Estimates for ideal, clean interfaces

ML-predicted r2SCAN+rVV10 run on Ba (110)/NbB (111) (CrB structure) stack (remark: this method has passed no lab check, and failed one on pairs that react) finished: work of separation = 1.9 J/m²